Estimates from a network trained on simulations (not calculations)

* Tl2HgGeSe4 in I-42m, (110) surface: ML-r2SCAN surface energy 0.2 J/m2
* PtAg3 in Pmmm, (001) surface: ML-r2SCAN surface energy 1.2 J/m2
* orthorhombic Ta6O in Fddd, (1 0 1)-oriented surface: ML-r2SCAN surface energy 2.6 J/m2
* orthorhombic Ca6ZnGa5 in Cmmm, (0 1 0)-oriented surface: ML-r2SCAN surface energy 0.8 J/m2